Machine-learning estimates, not calculations

crystal  symmetry  case  theory  remark  result
3C-carborundum  -  interstitial W (W_i) diffusion, 2+ charge state  surrogate DFT-HSE06  -  migration barrier 2.1 eV
θ-aluminium oxide  -  diffusion of the Cd_Al-Va_Al complex, 4- charge state  ML-estimated DFT-HSE06  -  migration barrier 2.54 eV
ferroelectric orthorhombic hafnium dioxide  -  W_Hf–Ti_Hf center  ML-estimated DFT-HSE06  shallow levels aren't counted  ε(2+/+) − E_v 3.1 eV
β-gallia  -  O_i–Se_O center  ML-estimated DFT-HSE06  shallow levels aren't counted  ε(5+/4+) − E_v 0.32 eV
β-trisilicon tetranitride  -  I_N–C_N center  surrogate DFT-HSE06  -  E_b for Fermi energy at mid-gap (positive means attraction) 1.53 eV
wurtzite gallium(III) nitride  -  Y_Ga–Mn_Ga center  ML-DFT-HSE06  -  E_b for Mn_Ga^{0} + Y_Ga^{0} ⇌ (Mn_Ga-Y_Ga)^{0} (positive means attraction) 0.24 eV
hafnium zirconate (HfZrO4)  No. 7  Mg_Zr–In_Hf center, an ordered alloy  surrogate DFT-HSE06  -  E_b for Fermi level at the host's own trapped hole's level (positive means attraction) 0.78 eV